Predictions of a model fitted to DFT for known or invented materials

With ML-r²SCAN, we obtain for hexagonal Zr₅PdSn₃ (P6₃/mcm, No. 193) (remark: without LO-TO splitting) a highest-frequency Γ mode without LO–TO splitting of 238 cm^-1.
Calculations on orthorhombic manganese tetraborate (MnB₄O₇) (Pmn2₁, No. 31) with ML-r²SCAN (remark: without LO-TO splitting) yield a highest-frequency Γ mode without LO–TO splitting of 1250 cm^-1.